Rough figures, taken from calculations and perturbed at random.

Entry for the Al₀.₅Ga₀.₅As/GaAs(001) heterostructure with an interfacial As atom replaced by O (1.56×10¹⁴ per cm²): approximate r²SCAN energy relative to the main interface site (in place of As, in the second atomic layer of Al0.5Ga0.5As) = -0.03 eV.
System: GaAs on Ge(001) with Tl incorporated on Ge sites at the interface (1.55×10¹⁴ per cm²); functional: approximate HSE; energy relative to the main interface site (in place of Ge, in the first atomic layer of Ge): about 0.0 eV.
The approximate r²SCAN number for the energy relative to the main interface site (in place of N, in the fourth atomic layer of GaN) of O in place of N at the interface of AlN on GaN(0001) (2.85×10¹⁴ per cm²) is about 0.07 eV.
Checked the approximate r²SCAN energy relative to the main interface site (in place of Si, in the sixth atomic layer of Si) for Al in place of Ge or Si at the interface of Si0.75Ge0.25 on Si(001) (1.69×10¹⁴ per cm²) (remark: the alloy is an ordered stand-in) and got 0.15 eV.
Within the approximate r²SCAN approximation, the energy relative to the main interface site (in place of Ge, in the interior of Si0.75Ge0.25) for tin substituted for germanium or silicon at the interface of Si₀.₇₅Ge₀.₂₅ grown on Si(110) (1.19×10¹⁴ per cm²) (remark: the alloy is an ordered stand-in) takes the value 0.1 eV.
For tellurium substituted for germanium or silicon at the interface of Si₀.₇₅Ge₀.₂₅ grown on Si(110) (1.19×10¹⁴ per cm²) (remark: the alloy is an ordered stand-in), we find the approximate r²SCAN energy relative to the main interface site (in place of Si, in the second atomic layer of Si) to be 0.07 eV.
